1. LiNi3ScO5 (C2/m), (151) surface: ML-r2SCAN+U ionization potential 4.98 eV
2. PbZn16Ti7O32 (C2/m), (010) surface: ML-r²SCAN ionization potential 6.16 eV
3. TaNb6Al5O25 (Pm), (10-1) surface: ML-r²SCAN ionization potential 7.21 eV
4. (11-2) Li2In2TeS3 surface (C2, no. 5): ML-r2SCAN+rVV10 ionization potential 6.00 eV
5. (0001) SiPBr7Cl2 surface (R-3m, no. 166): ML-r2SCAN+rVV10 ionization potential 6.79 eV
6. Sr2ZnTeO6 (P-1), (011) surface: ML-r²SCAN ionization potential 5.38 eV
7. Rb2Po2S3 (I213), (100) surface: ML-r2SCAN+rVV10 ionization potential 4.50 eV
8. (100) CdInAlTe4 surface (I-4, no. 82): ML-r²SCAN ionization potential 5.58 eV
9. Zn3(AsO4)2 (Cmce), (131) surface: ML-r2SCAN+U ionization potential 7.75 eV
10. (10-1) NiTeSe2 surface (P21, no. 4): ML-r2SCAN+rVV10 ionization potential 5.03 eV
11. (120) CaTaSbO6 surface (Pna21, no. 33): ML-r²SCAN ionization potential 6.31 eV
12. SAg2 (Fd-3m), (211) surface: ML-r²SCAN ionization potential 5.61 eV
13. (10-10) KPbPTe4 surface (P3m1, no. 156): ML-r2SCAN+rVV10 ionization potential 4.60 eV
14. (010) Sr7PtV16O48 surface (P1, no. 1): ML-r²SCAN ionization potential 6.24 eV
15. (20-1) Sr2Zn2AsP2 surface (C2/m, no. 12): ML-r²SCAN ionization potential 2.87 eV
16. (120) Hg8Cd7PbO16 surface (C2/m, no. 12): ML-r²SCAN ionization potential 4.72 eV
17. (010) NaSiON surface (P2/c, no. 13): ML-r²SCAN ionization potential 4.10 eV
18. (010) Hf7SiO16 surface (P1, no. 1): ML-r²SCAN ionization potential 7.34 eV
19. (100) SnTa8O21 surface (P2/c, no. 13): ML-r²SCAN ionization potential 6.35 eV
20. (01-12) GdSiS3 surface (R-3, no. 148): ML-r²SCAN ionization potential 5.70 eV
21. (100) Ga7AlAs8 surface (F-43m, no. 216): ML-r2SCAN+rVV10 ionization potential 5.09 eV
22. (001) K3Ca2F7 surface (P42/mnm, no. 136): ML-r²SCAN ionization potential 6.92 eV
23. (01-18) vanadia surface (R-3m, no. 166): ML-r²SCAN ionization potential 8.52 eV
24. LiMnVO4 (Pnma), (110) surface: ML-r2SCAN+U+rVV10 ionization potential 5.94 eV
25. (10-10) Mn2V3O8 surface (P63, no. 173): ML-r2SCAN+U ionization potential 5.40 eV
26. (011) weberite-type Dy3TaO7 surface (C2221, no. 20): ML-r²SCAN (remark: 4f levels left out) ionization potential 6.37 eV
27. (100) BaAlVS5 surface (P-1, no. 2): ML-r2SCAN+U ionization potential 5.93 eV
28. (0001) CaAl2C2 surface (P-3m1, no. 164): ML-r²SCAN ionization potential 3.38 eV
29. (102) Ca2Th3O8 surface (P21/c, no. 14): ML-r²SCAN ionization potential 5.21 eV
30. LaTcO4(CO3) (P21/c), (001) surface: ML-r2SCAN+rVV10 ionization potential 8.69 eV
31. NaInSb4 (F222), (110) surface: ML-r2SCAN+rVV10 ionization potential 4.39 eV
32. Ca3Pr2O6 (Pbam), (010) surface: ML-r²SCAN (remark: 4f levels left out) ionization potential 4.58 eV